formula  symmetry  case  theory  remark  result
trigonal Y$_2$Hf$_3$Ti$_2$O$_{13}$  P3m1  Hf-on-Ti antisite defect, under the most favorable growth conditions for the defect  ML-r²SCAN with HSE06 band edges  further charges may be stable  formation energy with Fermi level in mid gap -0.13 eV
tetragonal KNaSe  P4/nmm  substitutional N impurity at the Se site, under the most favorable growth conditions for the defect  ML-r²SCAN+rVV10 with HSE06 band edges  further charges may be stable  formation energy with Fermi level in mid gap 2.53 eV
triclinic CsRbNaTlF$_6$  P$\bar{1}$  substitutional Sr impurity at the Cs site, under the most favorable growth conditions for the defect  ML-r²SCAN with HSE06 band edges  further charges may be stable  formation energy with Fermi level in mid gap 0.06 eV
tetragonal Cu$_2$InAlS$_4$  I$\bar{4}$2m  Cu vacancy defect, under the most favorable growth conditions for the defect  ML-r²SCAN with HSE06 band edges  further charges may be stable  formation energy with Fermi level in mid gap 0.04 eV
monoclinic PtN$_2$S$_2$  C2/m  Na interstitial defect, under the most favorable growth conditions for the defect  ML-r²SCAN+rVV10 with HSE06 band edges  further charges may be stable  formation energy with Fermi level in mid gap 0.98 eV
monoclinic CsOH·3H$_2$O  P2$_1$/c  substitutional Sr impurity at the Cs site, under the most favorable growth conditions for the defect  ML-r²SCAN+rVV10 with HSE06 band edges  further charges may be stable  formation energy with Fermi level in mid gap 1.18 eV
ZrSiS4  I41/amd  interstitial Ag  an ML model of the study of a defect (r²SCAN, against HSE06's band edges)  further charges may be stable  defect's formation energy in mid-gap, under the growth that favours it 0.51 eV
orthorhombic Zn$_2$TiO$_4$  Imma  Ga interstitial defect  an ML model of the study of a defect (r²SCAN, against HSE06's band edges, with one trapped carrier's self-interaction removed)  further charges may be stable  defect's formation energy in mid-gap, under the growth that favours it -0.48 eV
triclinic Zn$_6$VO$_4$(PO$_4$)$_3$  P1  substitutional Sc impurity at the vanadium site  an ML model of the study of a defect (r²SCAN, against HSE06's band edges)  further charges may be stable  defect's formation energy in mid-gap, under the growth that favours it 3.85 eV
rhombohedral Ag$_2$HfTeO$_6$  R3  substitutional N impurity at the O site  an ML model of the study of a defect (r²SCAN, against HSE06's band edges)  further charges may be stable  defect's formation energy in mid-gap, under the growth that favours it 4.58 eV
Al2Tl3In2GeTe7  P21  As on Te's site, in the growth that favours it most  ML-r²SCAN with HSE06 band edges  further charges may be stable  formation energy with Fermi level in mid gap 0.34 eV
orthorhombic MgZn$_8$As$_2$Se$_6$  Imm2  Se vacancy defect, under the most favorable growth conditions for the defect  ML-r²SCAN with HSE06 band edges  further charges may be stable  formation energy with Fermi level in mid gap 2.03 eV
H5ReO6  C2/m  interstitial O, in the growth that favours it most  ML-r²SCAN with HSE06 band edges  further charges may be stable  formation energy with Fermi level in mid gap 2.18 eV
MgSnO3  R-3  Sb on Sn's site  an ML model of the study of a defect (r²SCAN, against HSE06's band edges, with one trapped carrier's self-interaction removed)  further charges may be stable  defect's formation energy in mid-gap, under the growth that favours it -1.09 eV
monoclinic Ca$_3$Ga$_2$P$_4$  C2/c  Mg interstitial defect  an ML model of the study of a defect (r²SCAN+rVV10, against HSE06's band edges)  further charges may be stable  defect's formation energy in mid-gap, under the growth that favours it 2.46 eV
rhombohedral Gd$_3$AlO$_6$  R$\bar{3}$  substitutional N impurity at the O site, under the most favorable growth conditions for the defect  ML-r²SCAN with HSE06 band edges  further charges may be stable  formation energy with Fermi level in mid gap 1.38 eV
GeSiO4  P3121  Al on Ge's site  an ML model of the study of a defect (r²SCAN, against HSE06's band edges)  further charges may be stable  defect's formation energy in mid-gap, under the growth that favours it 0.70 eV
orthorhombic Zn$_2$SnO$_4$  Cmmm  substitutional Sb impurity at the Sn site, under the most favorable growth conditions for the defect  ML-r²SCAN with HSE06 band edges  further charges may be stable  formation energy with Fermi level in mid gap -1.25 eV
Ba3GeO  Pnma  interstitial H  an ML model of the study of a defect (r²SCAN+rVV10, against HSE06's band edges)  further charges may be stable  defect's formation energy in mid-gap, under the growth that favours it 0.58 eV
Cu3TaSe2S2  Cmm2  S vacancy, in the growth that favours it most  ML-r²SCAN with HSE06 band edges  further charges may be stable  formation energy with Fermi level in mid gap 3.16 eV
trigonal SnO$_2$  P3$_2$21  H interstitial defect, under the most favorable growth conditions for the defect  ML-r²SCAN with HSE06 band edges  further charges may be stable  formation energy with Fermi level in mid gap -0.62 eV
SrZnO2  Pnma  Na on Sr's site, in the growth that favours it most  ML-r²SCAN with HSE06 band edges  further charges may be stable  formation energy with Fermi level in mid gap 0.10 eV
cubic TiCrFeAl  F$\bar{4}$3m  Al vacancy defect, under the most favorable growth conditions for the defect  ML-r²SCAN with HSE06 band edges  further charges may be stable  formation energy with Fermi level in mid gap 2.42 eV
orthorhombic LiAlTiO$_4$  Imma  O vacancy defect, under the most favorable growth conditions for the defect  ML-r²SCAN with HSE06 band edges  further charges may be stable  formation energy with Fermi level in mid gap -1.33 eV